Surrogate-model predictions

Task: estimate the ML-predicted r²SCAN+rVV10 result for a RuGa₂(001) [Fddd]/Te₄O₉(0001) [R3̄] stack.
Answer: work of separation 1.1 J/m²

Task: estimate the ML-predicted r²SCAN+rVV10 result for a Nb₃Te(111) [Pm3̄n]/YI₃(0001) [R3̄] stack (remark: this method failed a lab check: work of separation).
Answer: work of separation 0.8 J/m²